# Approximate values from a learned model for possibly hypothetical materials (not calculations)

Formula & Symmetry & Theory & Remark & Result \\
\hline
NaPt$_{4}$Ga$_{4}$ & I422 & ML-r2SCAN & - & formation enthalpy -0.60 eV per atom \\
CuHoSeS & Cc & ML-DD-RSH-CAM with spin-orbit coupling & 4f levels left out & estimated band gap E$_{g}$ 2.43 eV \\